# ML estimates for known or invented materials

CrIrRh₂ (P4/mmm, No. 123) by ML-r2SCAN -> modulus of rigidity (G) 167 GPa
BiAgS (Pmn21) by ML-r2SCAN+rVV10 -> modulus of rigidity (G) 11 GPa
Mo₃Pa₄S₁₄ (R3, No. 146) by ML-r2SCAN -> modulus of rigidity (G) 28 GPa
CoMoTe₄ (R3m, No. 160) by ML-r2SCAN+rVV10 -> modulus of rigidity (G) 24 GPa
MgIr4Zn8 (I4/mmm) by ML-r2SCAN -> modulus of rigidity (G) 62 GPa
AlBi₅Co₂O₁₂ (P3̄c1, No. 165) by ML-r2SCAN -> modulus of rigidity (G) 57 GPa
Al₂Bi₆Ni₃Sb₄Ti₁₀ (P4̄2₁m, No. 113) by ML-r2SCAN -> modulus of rigidity (G) 53 GPa
TaTi4Si10 (I4/mmm) by ML-PBEsol -> modulus of rigidity (G) 128 GPa
Cu₃Mg₂Ni₄PdSrW (R3̄m, No. 166) by ML-r2SCAN -> modulus of rigidity (G) 50 GPa
MgAl6Fe6Ir (P2/m) by ML-r2SCAN -> modulus of rigidity (G) 76 GPa
C₇H₇MnNb₇O (Cc, No. 9) by ML-r2SCAN+rVV10 -> modulus of rigidity (G) 90 GPa
Ca₅In₉Pd₃Pt (Immm, No. 71) by ML-r2SCAN -> modulus of rigidity (G) 31 GPa
Ta2O (P-3m1) by ML-r2SCAN+D4 -> modulus of rigidity (G) 100 GPa
AlSe₈Zr₄ (F4̄3m, No. 216) by ML-r2SCAN -> modulus of rigidity (G) 27 GPa
Ga₇Mn₈Sc₁₇ (Fm3̄m, No. 225) by ML-r2SCAN -> modulus of rigidity (G) 45 GPa
Na₃SnTe₃ (P2₁/c, No. 14) by ML-r2SCAN+rVV10 -> modulus of rigidity (G) 8 GPa
La6SnTe2S7 (P2/m) by ML-r2SCAN+rVV10 -> modulus of rigidity (G) 25 GPa
BaGeHfO₆Sr (F4̄3m, No. 216) by ML-r2SCAN -> modulus of rigidity (G) 112 GPa
YPt3Au2 (Cmmm) by ML-r2SCAN -> modulus of rigidity (G) 56 GPa
Ca5LaNdGaPd7 (P1) by ML-r2SCAN -> modulus of rigidity (G) 21 GPa
Cs2Se (Fm-3m) by ML-r2SCAN -> modulus of rigidity (G) 4.8 GPa
CaCuMg₆Sc₅SiZr₂ (P3, No. 143) by ML-r2SCAN -> modulus of rigidity (G) 30 GPa
TbYAs6S12 (P-1) by ML-r2SCAN -> modulus of rigidity (G) 13 GPa
GaGeInS₄ (I4̄2m, No. 121) by ML-r2SCAN -> modulus of rigidity (G) 14 GPa
H₈N₂O₈P₂V (P4bm, No. 100) by ML-r2SCAN+U+rVV10 -> modulus of rigidity (G) 25 GPa
La₃PS₆ (Cmc2₁, No. 36) by ML-r2SCAN+rVV10 -> modulus of rigidity (G) 17 GPa
H₆PtSr₂ (P1, No. 1) by ML-r2SCAN -> modulus of rigidity (G) 24 GPa
PdSbTi₂ (P4/mmm, No. 123) by ML-PBEsol -> modulus of rigidity (G) 54 GPa
Ag₂InLa₄Rh (Amm2, No. 38) by ML-r2SCAN -> modulus of rigidity (G) 14 GPa
Mn₂O₂₃Ru₁₂ (I4̄2m, No. 121) by ML-r2SCAN -> modulus of rigidity (G) 78 GPa
O₁₃Pt₅Sc₂ (P1, No. 1) by ML-r2SCAN -> modulus of rigidity (G) 75 GPa
AsNi₆O₁₇PW₂ (P1, No. 1) by ML-r2SCAN+U+rVV10 -> modulus of rigidity (G) 57 GPa